Calculated results with some random noise added

Task: estimate the approximate HSE result for a missing gallium atom paired with a boron substitutional on gallium in zinc blende GaAs [F-43m, No. 216] (remark: B_Ga–v_Ga can rearrange into a lower defect; v_Ga can rearrange into a lower defect).
Answer: complex binding energy for (B<sub>Ga</sub>-v<sub>Ga</sub>)<sup>2-</sup> formed from B<sub>Ga</sub><sup>0</sup> + v<sub>Ga</sub><sup>2-</sup> (energy released on pairing) 0.23 eV

Task: estimate the approximate HSE result for a hafnium substitutional on yttrium in cubic Y<sub>2</sub>O<sub>3</sub> [Ia-3, No. 206].
Answer: donor level (1+/0) below E<sub>c</sub> 0.69 eV

Task: estimate the approximate HSE result for a vacancy of O next to a vacancy of Ti in rutile TiO2 [P42/mnm] (remark: sensitive to the host's soft mode).
Answer: complex binding energy for Fermi level in the middle of the gap (energy released on pairing) 1 eV

Q: What does approximate HSE give for a copper interstitial paired with a tin substitutional on hafnium in monoclinic HfO<sub>2</sub> [P2<sub>1</sub>/c, No. 14]?
A: The triple donor level (3+/2+) above E<sub>v</sub> is 0.55 eV.

Task: estimate the approximate HSE result for a lanthanum substitutional on zirconium paired with a lanthanum substitutional on zirconium in ZrSiO<sub>4</sub> [I4<sub>1</sub>/amd, No. 141].
Answer: acceptor level (0/1−) above E<sub>v</sub> 0.44 eV

Task: estimate the approximate HSE result for a strontium substitutional on hafnium paired with a nitrogen substitutional on oxygen in ordered Hf<sub>0.5</sub>Zr<sub>0.5</sub>O<sub>2</sub> [Pc, No. 7] (long-range-ordered alloy).
Answer: complex binding energy for (N<sub>O</sub>-Sr<sub>Hf</sub>)<sup>1-</sup> formed from N<sub>O</sub><sup>1+</sup> + Sr<sub>Hf</sub><sup>2-</sup> (energy released on pairing) 0.56 eV

Task: estimate the approximate HSE result for an oxygen–indium divacancy in bixbyite In<sub>2</sub>O<sub>3</sub> [Ia-3, No. 206] (remark: the host may rearrange around v_In–v_O(+3); the host may rearrange around v_In(+1)).
Answer: complex binding energy for (v<sub>In</sub>-v<sub>O</sub>)<sup>3+</sup> formed from v<sub>In</sub><sup>1+</sup> + v<sub>O</sub><sup>2+</sup> (energy released on pairing) 1.02 eV

Q: What does approximate HSE give for Hf on Zr's site next to interstitial H in monoclinic ZrO2 [P21/c]?
A: The complex binding energy for Fermi level at the conduction band minimum (energy released on pairing) is 0.1 eV.

Q: What does approximate HSE give for Ge on Ga's site next to S on O's site in β-Ga2O3 [C2/m] (remark: Ge_Ga–S_O(+5) may not be converged; the host may rearrange around Ge_Ga–S_O(+5); S_O(+4) may not be converged; the host may rearrange around S_O(+4))?
A: The complex binding energy for (Ge<sub>Ga</sub>-S<sub>O</sub>)<sup>5+</sup> formed from Ge<sub>Ga</sub><sup>1+</sup> + S<sub>O</sub><sup>4+</sup> (energy released on pairing) is -1.94 eV.

Task: estimate the approximate HSE result for diffusion of boron-site iron via boron vacancies in zinc blende BAs (3- charge state, unpaired electrons: 1) (remark: If the spin changes on the way, to 3 unpaired electrons, the barrier in r2SCAN could be as low as 2.51 eV; In HSE06 the form with 3 unpaired electrons is 0.38 eV lower, and its own barrier is 2.86 eV; In r2SCAN, in the smaller cell, this record's own spin lies at only 2.30 eV at the highest saddle of the path with 3 unpaired electrons).
Answer: 3D migration barrier 3.23 eV

Task: estimate the approximate HSE result for a lanthanum substitutional on aluminum paired with a calcium substitutional on aluminum in corundum (Al<sub>2</sub>O<sub>3</sub>).
Answer: complex binding energy for (Ca<sub>Al</sub>-La<sub>Al</sub>)<sup>1-</sup> formed from Ca<sub>Al</sub><sup>1-</sup> + La<sub>Al</sub><sup>0</sup> (energy released on pairing) 0.21 eV

Task: estimate the approximate HSE result for a missing nitrogen atom paired with a phosphorus substitutional on nitrogen in wurtzite GaN.
Answer: complex binding energy for (P<sub>N</sub>-v<sub>N</sub>)<sup>1-</sup> formed from P<sub>N</sub><sup>0</sup> + v<sub>N</sub><sup>1-</sup> (energy released on pairing) 1.01 eV

Task: estimate the approximate HSE result for a missing silicon atom paired with a carbon substitutional on silicon in α-quartz SiO<sub>2</sub> (remark: the host may rearrange around C_Si–v_Si(-1); C_Si–v_Si(-2) has rearranged away from the named sites; the host may rearrange around C_Si–v_Si(-2); C_Si–v_Si(-2) may not be converged; C_Si–v_Si can rearrange into a lower defect).
Answer: double acceptor level (1−/2−) above E<sub>v</sub> 3.81 eV

Task: estimate the approximate HSE result for a sodium substitutional on magnesium paired with a lithium substitutional on magnesium in MgO [Fm-3m, No. 225].
Answer: complex binding energy for (Li<sub>Mg</sub>-Na<sub>Mg</sub>)<sup>0</sup> formed from Li<sub>Mg</sub><sup>0</sup> + Na<sub>Mg</sub><sup>0</sup> (energy released on pairing) 0.31 eV

Q: What does approximate HSE give for a boron substitutional on silicon paired with a boron substitutional on silicon in beta-Si<sub>3</sub>N<sub>4</sub>?
A: The double acceptor level (1−/2−) above E<sub>v</sub> is 1.99 eV.

Q: What does approximate HSE give for Y on La's site next to Y on La's site in hexagonal La2O3 [P-3m1]?
A: The acceptor level (0/1−) above E<sub>v</sub> is 5 eV.

Task: estimate the approximate r²SCAN result for interstitial iron (Fe<sub>i</sub>) diffusion in bulk 2H-WS<sub>2</sub> (neutral charge state, unpaired electrons: 2).
Answer: migration barrier within the (0 0 1) plane 0.39 eV

Task: estimate the approximate HSE result for interstitial ruthenium (Ru<sub>i</sub>) diffusion in zinc blende ZnSe (2+ charge state) (remark: The program warned of excitonic_instability at the lowest form or on the highest hop, so an electronic state may not be the lowest; At the highest saddle the closed shell isn't the lowest electronic state; If the spin changes on the way, to 2 unpaired electrons, the barrier in r2SCAN in the smaller cell could be as low as 1.50 eV; If the spin changes on the way, to 4 unpaired electrons, the barrier in r2SCAN could be as low as 1.34 eV).
Answer: 3D migration barrier 2.28 eV

Q: What does approximate HSE give for a fluorine substitutional on oxygen paired with an aluminum substitutional on gallium in InGaZnO<sub>4</sub> [P2/m, No. 10] (long-range-ordered alloy)?
A: The complex binding energy for (Al<sub>Ga</sub>-F<sub>O</sub>)<sup>1+</sup> formed from Al<sub>Ga</sub><sup>0</sup> + F<sub>O</sub><sup>1+</sup> (energy released on pairing) is -0.37 eV.

Task: estimate the approximate HSE result for S on P's site next to S on P's site in zinc-blende GaP [F-43m] (remark: the host may rearrange around S_P–S_P(0)).
Answer: complex binding energy for neutral defects (energy released on pairing) 1.03 eV

Task: estimate the approximate HSE result for a hydrogen interstitial paired with a missing hafnium atom in hafnon (HfSiO<sub>4</sub>) (remark: the host may rearrange around v_Hf–H_i(+2); the host may rearrange around v_Hf–H_i(+1)).
Answer: double donor level (2+/1+) above E<sub>v</sub> 0.33 eV

Task: estimate the approximate HSE result for a missing oxygen atom paired with a sulfur substitutional on oxygen in zincite (ZnO).
Answer: complex binding energy for (S<sub>O</sub>-v<sub>O</sub>)<sup>0</sup> formed from S<sub>O</sub><sup>0</sup> + v<sub>O</sub><sup>0</sup> (energy released on pairing) 0.04 eV

Q: What does approximate HSE give for a magnesium substitutional on silicon paired with a boron substitutional on silicon in 4H-SiC (remark: B_Si–Mg_Si can rearrange into a lower defect)?
A: The complex binding energy for (B<sub>Si</sub>-Mg<sub>Si</sub>)<sup>3-</sup> formed from B<sub>Si</sub><sup>1-</sup> + Mg<sub>Si</sub><sup>2-</sup> (energy released on pairing) is -0.36 eV.

Q: What does approximate HSE give for a missing germanium atom paired with a hafnium substitutional on germanium in α-quartz GeO<sub>2</sub> [P3<sub>1</sub>21, No. 152] (remark: Hf_Ge–v_Ge(-2) can rearrange into a lower defect; Hf_Ge–v_Ge(-4) may not be converged)?
A: The transition level (2−/4−) above E<sub>v</sub> is 4.37 eV.

Task: estimate the approximate HSE result for the carbon self-interstitial paired with magnesium at a substitutional site in diamond (C) (remark: Mg_C–C_i(+2) has rearranged away from the named sites).
Answer: complex binding energy for Fermi level at the valence band maximum (energy released on pairing) 7.61 eV

Q: What does approximate r²SCAN give for Se migration by the vacancy mechanism in MoS2 [P63/mmc] (bulk 2H, on S's site, paired with a vacancy of S, charge 0) (remark: At the highest saddle the closed shell isn't the lowest electronic state; If the spin changes on the way, to 2 unpaired electrons, the barrier in r2SCAN could be as low as 2.49 eV; If the spin changes on the way, to 2 unpaired electrons, the barrier in HSE06 could be as low as 2.41 eV)?
A: The migration barrier within the (0 0 1) plane is 2.72 eV.

Q: What does approximate HSE give for C on N's site next to Mg on B's site in h-BN [P63/mmc]?
A: The donor level (1+/0) above E<sub>v</sub> is 0.31 eV.

Q: What does approximate r²SCAN give for Ni migration by the vacancy mechanism in Ta [Im-3m] (bcc, on Ta's site, paired with a vacancy of Ta)?
A: The 3D migration barrier is 2.01 eV.

Q: What does approximate HSE give for Se on Si's site next to Sn on Si's site in diamond cubic Si [Fd-3m]?
A: The donor level (1+/0) above E<sub>v</sub> is 1.44 eV.

Q: What does approximate r²SCAN give for diffusion of gold-site silver via gold vacancies in fcc Au?
A: The 3D migration barrier is 0.6 eV.

Q: What does approximate HSE give for a scandium substitutional on aluminum paired with a lithium substitutional on aluminum in wurtzite AlN [P6<sub>3</sub>mc, No. 186]?
A: The acceptor level (0/1−) above E<sub>v</sub> is 0.75 eV.

Task: estimate the approximate HSE result for nitrogen at a substitutional site paired with carbon at a substitutional site in diamond-cubic Ge [Fd-3m, No. 227].
Answer: acceptor level (0/1−) above E<sub>v</sub> -0.26 eV